Estimates for ideal, clean interfaces

{"formula": "CuZn(110) on tetragonal zirconia-structured ZrO2(101)", "xc": "ML-predicted r2SCAN+rVV10", "remark": "this method failed a lab check: a work of adhesion's change between two substrates", "ideal work of separation [J/m2]": 0.73}
{"formula": "Cmcm TiSi2(010) on Fm-3m RbBr(100)", "xc": "ML-predicted r2SCAN+rVV10", "remark": "this method failed a lab check: work of separation", "ideal work of separation [J/m2]": 0.51}
{"formula": "Ni(111) on TiAl-terminated Ti3AlN(111)", "xc": "ML-predicted r2SCAN+rVV10", "remark": "this method has passed no lab check, and failed one on pairs that react", "ideal work of separation [J/m2]": 4.94}
{"formula": "I4/mcm Zr2Si(001) on Pnma Ca2Si(100)", "xc": "ML-predicted r2SCAN+rVV10", "remark": "this method failed a lab check: work of separation", "ideal work of separation [J/m2]": 1.7}
{"formula": "orthorhombic TaB(001)/cubic Fe(110) junction", "xc": "ML-predicted r2SCAN+rVV10", "ideal work of separation [J/m2]": 4.27}
{"formula": "cubic MgAg(111)/cubic Cs2TeBr6(111) junction", "xc": "ML-predicted r2SCAN+rVV10", "remark": "this method failed a lab check: work of separation", "ideal work of separation [J/m2]": 0.98}
{"formula": "monoclinic NbSb2(20-1)/orthorhombic IrGe(001) junction", "xc": "ML-predicted r2SCAN+rVV10", "ideal work of separation [J/m2]": 1.79}
{"formula": "cubic LaTe(100)/tetragonal Bi2OS2(001) junction", "xc": "ML-predicted r2SCAN+rVV10", "remark": "this method failed a lab check: work of separation", "ideal work of separation [J/m2]": 1.31}
{"formula": "tetragonal IrO2(101)/monoclinic Ta2Te3(20-1) junction", "xc": "ML-predicted r2SCAN+rVV10", "ideal work of separation [J/m2]": 0.58}
{"formula": "tetragonal ZrAl3(001)/trigonal SnSe2(0001) junction", "xc": "ML-predicted r2SCAN+rVV10", "remark": "this method failed a lab check: work of separation", "ideal work of separation [J/m2]": 1.93}
{"formula": "cubic BeS(100)/cubic K2SnCl6(100) junction", "xc": "ML-predicted r2SCAN+rVV10", "ideal work of separation [J/m2]": 0.52}
{"formula": "trigonal PtSe2(0001)/cubic RuAl(110) junction", "xc": "ML-predicted r2SCAN+rVV10", "ideal work of separation [J/m2]": 1.61}
{"formula": "orthorhombic VB(010)/cubic InAs(100) junction", "xc": "ML-predicted r2SCAN+rVV10", "remark": "this method failed a lab check: work of separation", "ideal work of separation [J/m2]": 3.07}
{"formula": "Fm-3m YSb(100) on Fm-3m Rb2Te(111)", "xc": "ML-predicted r2SCAN+rVV10", "remark": "this method failed a lab check: work of separation", "ideal work of separation [J/m2]": 0.21}
{"formula": "cubic MgPd(111)/trigonal SrGeTeO6(11-22) junction", "xc": "ML-predicted r2SCAN+rVV10", "remark": "this method failed a lab check: work of separation", "ideal work of separation [J/m2]": 2.25}
{"formula": "cubic Ag(100)/tetragonal CuBS2(110) junction", "xc": "ML-predicted r2SCAN+rVV10", "remark": "this method failed a lab check: work of separation", "ideal work of separation [J/m2]": 0.76}
{"formula": "cubic YH2(111)/rhombohedral Y6WO12(11-20) junction", "xc": "ML-predicted r2SCAN+rVV10", "remark": "this method failed a lab check: work of separation", "ideal work of separation [J/m2]": 0.83}
{"formula": "cubic CoSi(110)/cubic LaNi2(110) junction", "xc": "ML-predicted r2SCAN+rVV10", "ideal work of separation [J/m2]": 3.45}
{"formula": "hexagonal Re(0001)/cubic CdTe(111)B junction", "xc": "ML-predicted r2SCAN+rVV10", "remark": "this method failed a lab check: work of separation", "ideal work of separation [J/m2]": 1.77}
{"formula": "cubic Ba3SnO(110)/cubic Mg2Si(110) junction", "xc": "ML-predicted r2SCAN+rVV10", "remark": "this method failed a lab check: work of separation", "ideal work of separation [J/m2]": 0.8}
{"formula": "cubic Ag(111)/rhombohedral MoB2(01-12) junction", "xc": "ML-predicted r2SCAN+rVV10", "ideal work of separation [J/m2]": 2.37}
{"formula": "orthorhombic OsP2(001)/cubic BeS(110) junction", "xc": "ML-predicted r2SCAN+rVV10", "ideal work of separation [J/m2]": 1.23}
{"formula": "cubic YPd3(100)/hexagonal NiSb(10-11) junction", "xc": "ML-predicted r2SCAN+rVV10", "ideal work of separation [J/m2]": 2.96}
{"formula": "hexagonal C(0001)/cubic GaSb(111)B junction", "xc": "ML-predicted r2SCAN+rVV10", "remark": "this method failed a lab check: work of separation", "ideal work of separation [J/m2]": 0.27}